Estimates for ideal, clean interfaces

When Nb(111) [Im-3m] grown on Mo<sub>2</sub>GaC(0001) [P6<sub>3</sub>/mmc] is calculated with ML-predicted r²SCAN+rVV10, the work of separation is 4.76 J/m².